# Estimates from a network trained on simulations for known or invented materials

Q: What does ML-HSE06 hybrid DFT give for Fe_{Nb} in GaNbO4 in C2/m, no. 12 (remark: further charges may be stable)?
A: The transition level above valence band (+1/0) is 0.93 eV.

Q: What does ML-HSE06 hybrid DFT give for Ag_{i} in Y3Au3Sb4 in I-43d, no. 220 (remark: further charges may be stable)?
A: The transition level above valence band (+1/0) is 0.97 eV.

Task: estimate the ML-HSE06 hybrid DFT result for As_{Ge} in Ca3Ge4 in P63/m, no. 176 (remark: further charges may be stable).
Answer: transition level above valence band (+1/0) 0.65 eV

Task: estimate the ML-r²SCAN with HSE06 band edges result for Vac_{N} in CaMg3SiN4 in I41/a, no. 88 (remark: further charges may be stable).
Answer: transition level above valence band (+1/0) 3.41 eV

Task: estimate the ML-r²SCAN+rVV10 with HSE06 band edges result for interstitial H in Ag2CdGeSe4 in I-42m (remark: further charges may be stable).
Answer: transition level above valence band (+1/0) 0.81 eV

Q: What does ML-r²SCAN+rVV10 with HSE06 band edges give for F on S's site in Bi2TeS2 in R3m (remark: further charges may be stable)?
A: The transition level above valence band (+1/0) is 1.17 eV.

Q: What does ML-r²SCAN with HSE06 band edges give for S on P's site in AlP in F-43m (remark: further charges may be stable)?
A: The transition level above valence band (+1/0) is 2.28 eV.

Q: What does ML-HSE06 hybrid DFT give for P_{Si} in SiC in P63mc, no. 186 (remark: further charges may be stable)?
A: The transition level above valence band (+1/0) is 2.95 eV.

Task: estimate the ML-HSE06 hybrid DFT result for Vac_{Sb} in Li6Zn3Sn3Sb3P5 in Cc, no. 9 (remark: further charges may be stable).
Answer: transition level above valence band (+1/0) 0.41 eV

Task: estimate the ML-HSE06 hybrid DFT result for Mn on Ga's site in Ga2SbS4 in I4/m (remark: further charges may be stable).
Answer: transition level above valence band (+1/0) 0.04 eV

Q: What does ML-HSE06 hybrid DFT give for Cr on Ga's site in Ga7CN8 in Cm (remark: further charges may be stable)?
A: The transition level above valence band (+1/0) is 1.06 eV.

Task: estimate the ML-DD-RSH-CAM result for Nb_{Ti} in Ti3GeO8 in I-42m, no. 121 (remark: further charges may be stable).
Answer: transition level above valence band (+1/0) 4.07 eV

Q: What does ML-HSE06 hybrid DFT give for I_{O} in ordered Ga1.75Al0.25O3 in P-1, no. 2 (remark: further charges may be stable)?
A: The transition level above valence band (+1/0) is 4.24 eV.

Q: What does ML-HSE06 hybrid DFT give for Ag_{i} in chalcopyrite AgInTe2 (remark: further charges may be stable)?
A: The transition level above valence band (+1/0) is 0.98 eV.

Task: estimate the ML-DD-RSH-CAM result for O_{Zr} in BaZr(AsO4)2 in C2/m, no. 12 (remark: further charges may be stable).
Answer: transition level above valence band (+1/0) 2.99 eV

Q: What does ML-r²SCAN with HSE06 band edges give for interstitial O in SrPtAs2O5 in Pnma (remark: further charges may be stable)?
A: The transition level above valence band (+1/0) is 0.60 eV.

Q: What does ML-HSE06 hybrid DFT give for H_{i} in As2Se in P63mc, no. 186 (remark: further charges may be stable)?
A: The transition level above valence band (+1/0) is 0.38 eV.

Q: What does ML-HSE06 hybrid DFT give for Vac_{As} in LiSn2As3 in Cc, no. 9 (remark: further charges may be stable)?
A: The transition level above valence band (+1/0) is 0.30 eV.

Task: estimate the ML-HSE06 hybrid DFT result for a substitutional vanadium impurity at the Ca site in Ca2NF in Fd-3m, no. 227 (remark: further charges may be stable).
Answer: transition level above valence band (+1/0) 1.87 eV

Task: estimate the ML-HSE06 hybrid DFT result for Pt on Sb's site in CsKSb4F14 in P42/n (remark: further charges may be stable).
Answer: transition level above valence band (+1/0) 1.28 eV

Task: estimate the ML-HSE06 hybrid DFT result for F_{O} in AgCuAl2O4 in P-6m2, no. 187 (remark: further charges may be stable).
Answer: transition level above valence band (+1/0) 2.06 eV

Q: What does ML-r²SCAN with HSE06 band edges give for Cr_{Cu} in kesterite Cu2MgSnSe4 (remark: further charges may be stable)?
A: The transition level above valence band (+1/0) is 0.76 eV.

Q: What does ML-r²SCAN with HSE06 band edges give for Cl on O's site in Cu2MoO4 in P-1 (remark: further charges may be stable)?
A: The transition level above valence band (+1/0) is 1.00 eV.

Task: estimate the ML-HSE06 hybrid DFT result for Cr_{Mg} in MgHfN2 in I41/amd, no. 141 (remark: further charges may be stable).
Answer: transition level above valence band (+1/0) 1.49 eV

Task: estimate the ML-HSE06 hybrid DFT result for Si_{i} in Co4Si3O12 in I-42d, no. 122 (remark: further charges may be stable).
Answer: transition level above valence band (+1/0) 3.11 eV

Task: estimate the ML-r²SCAN with HSE06 band edges result for Gd_{Sr} in BaSr2O3 in P-3m1, no. 164 (remark: further charges may be stable; 4f levels left out).
Answer: transition level above valence band (+1/0) 4.13 eV

Q: What does ML-DD-RSH-CAM give for Au_{Mg} in MgGa2Te2S2 in P-3m1, no. 164 (remark: further charges may be stable)?
A: The transition level above valence band (+1/0) is 0.65 eV.

Q: What does ML-r²SCAN+rVV10 with HSE06 band edges give for Mo_{Nb} in Cs3NbSe4 in Pnma, no. 62 (remark: further charges may be stable)?
A: The transition level above valence band (+1/0) is 1.45 eV.

Q: What does ML-r²SCAN with HSE06 band edges give for Sn_{Be} in BeCdSn2P4 in I-4, no. 82 (remark: further charges may be stable)?
A: The transition level above valence band (+1/0) is 1.41 eV.

Q: What does ML-r²SCAN with HSE06 band edges give for V on Ga's site in SrGaTaO5 in C2/c (remark: further charges may be stable)?
A: The transition level above valence band (+1/0) is 3.48 eV.

Q: What does ML-HSE06 hybrid DFT give for In_{Cd} in ordered Zn0.75Cd0.25S in Pmn21, no. 31 (remark: further charges may be stable)?
A: The transition level above valence band (+1/0) is 2.84 eV.

Q: What does ML-r²SCAN with HSE06 band edges give for Ge_{In} in In2O3 in Ia-3, no. 206 (remark: further charges may be stable)?
A: The transition level above valence band (+1/0) is 2.57 eV.